# Values estimated by a neural network for known or invented materials

crystal; symmetry; theory; remark; ω_max(Γ) [cm-1]
HgHfF₆; No. 67; ML-r2SCAN meta-GGA; without LO-TO splitting; 597
Ag8BiSi7; P21212; ML-r2SCAN meta-GGA; without LO-TO splitting; 407
TaTiO₄; No. 12; ML-r2SCAN+U; without LO-TO splitting; 870
Tl₆Ag₂OF₆; No. 148; ML-r2SCAN meta-GGA; without LO-TO splitting; 376
Ca₂CuO₂F₂; No. 139; ML-r2SCAN meta-GGA; without LO-TO splitting; 571
CuCa₂MnSe₄; No. 65; ML-r2SCAN meta-GGA; without LO-TO splitting; 241
Hf4ZrC6O19; I41md; ML-r2SCAN meta-GGA; without LO-TO splitting; 1702
Al2HfO6; Pnnm; ML-r2SCAN meta-GGA; without LO-TO splitting; 947